Properties predicted by machine learning for possibly hypothetical materials.

rhombohedral Ir3 La1 (R$\bar{3}$m, #166) by ML-DFT-r2SCAN => Im ε$_{inter}$ at ħω = 0.75 eV 64
orthorhombic Ca1 Ru6 Sc5 (Immm, #71) by ML-DFT-r2SCAN => Im ε$_{inter}$ at ħω = 0.75 eV 24
rhombohedral Au1 Ir4 La8 (R3m, #160) by ML-DFT-r2SCAN => Im ε$_{inter}$ at ħω = 0.75 eV 44
monoclinic C3 Nb2 Sc2 (C2/m, #12) by ML-DFT-r2SCAN => Im ε$_{inter}$ at ħω = 0.75 eV 28